# Surrogate-model predictions (not simulated directly)

BaTh2Ru3 (space group P4/mmm, no. 123) was studied in ML-r²SCAN, where its luminous transmittance T_lum for a 10 nm thin film equals 24.7 %.
Within ML-r²SCAN, Mg8Au2Ag3 (space group Cmmm) is found to have a luminous transmittance T_lum for a 10 nm thin film of 33.4 %.
Y12Cu5Al (space group Immm, no. 71) was studied in ML-r²SCAN, where its luminous transmittance T_lum for a 10 nm thin film equals 31.6 %.
Within ML-r²SCAN, Ga2Au4AlSn3 (space group P-4m2, no. 115) is found to have a luminous transmittance T_lum for a 10 nm thin film of 15.4 %.
BaAgS2 (space group P4/mmm, no. 123) was studied in ML-r²SCAN, where its luminous transmittance T_lum for a 10 nm thin film equals 83.5 %.
ZrPt6Al (space group P4/mmm, no. 123) was studied in ML-r²SCAN, where its luminous transmittance T_lum for a 10 nm thin film equals 12.1 %.
AcGaN (space group R-3m, no. 166) was studied in ML-r²SCAN+rVV10, where its luminous transmittance T_lum for a 10 nm thin film equals 40.8 %.
Within ML-r²SCAN+rVV10, PdGe2 (space group Pnma, no. 62) is found to have a luminous transmittance T_lum for a 10 nm thin film of 16.3 %.
Li7MgTi3TlBi6 (space group Pm, no. 6) was studied in ML-r²SCAN+rVV10, where its luminous transmittance T_lum for a 10 nm thin film equals 29.2 %.
Ca4MgPd5 (space group P4/mmm, no. 123) was studied in ML-r²SCAN, where its luminous transmittance T_lum for a 10 nm thin film equals 47.0 %.
Zr2Co3Ge2 (space group C2/m, no. 12) was studied in ML-r²SCAN, where its luminous transmittance T_lum for a 10 nm thin film equals 21.6 %.
Within ML-r²SCAN+rVV10, Ba2P (space group P63/mmc, no. 194) is found to have a luminous transmittance T_lum for a 10 nm thin film of 52.6 %.
Within ML-r²SCAN, SrMn3P2 (space group C2/m, no. 12) is found to have a luminous transmittance T_lum for a 10 nm thin film of 36.1 %.
Within ML-r²SCAN, TiNbSi2As2 (space group P4mm, no. 99) is found to have a luminous transmittance T_lum for a 10 nm thin film of 18.9 %.
Mn2Ru5SiP2 (space group P4/mbm) was studied in ML-r²SCAN, where its luminous transmittance T_lum for a 10 nm thin film equals 22.3 %.
Zr6Sc2NiPd9 (space group P-3m1) was studied in ML-r²SCAN, where its luminous transmittance T_lum for a 10 nm thin film equals 38.1 %.
Within ML-r²SCAN, CaYMn2Al2 (space group P-3m1, no. 164) is found to have a luminous transmittance T_lum for a 10 nm thin film of 33.2 %.
Mn2AuC (space group R-3m, no. 166) was studied in ML-r²SCAN, where its luminous transmittance T_lum for a 10 nm thin film equals 24.6 %.
Pb2TiO3 (space group Cm, no. 8) was studied in ML-r²SCAN+U, where its luminous transmittance T_lum for a 10 nm thin film equals 55.3 %.
CaRhIrGa2 (space group P-6, no. 174) was studied in ML-r²SCAN, where its luminous transmittance T_lum for a 10 nm thin film equals 24.1 %.
Within ML-r²SCAN, La2Y8Al5Cu5 (space group Cmce, no. 64) is found to have a luminous transmittance T_lum for a 10 nm thin film of 28.2 %.
VPt2Zn (space group Pmmn, no. 59) was studied in ML-r²SCAN, where its luminous transmittance T_lum for a 10 nm thin film equals 14.5 %.
Ag3NiRh6Pt2 (space group R-3m, no. 166) was studied in ML-r²SCAN, where its luminous transmittance T_lum for a 10 nm thin film equals 18.9 %.
Within ML-r²SCAN, Sc7Zn5Rh4 (space group I4/mmm, no. 139) is found to have a luminous transmittance T_lum for a 10 nm thin film of 33.5 %.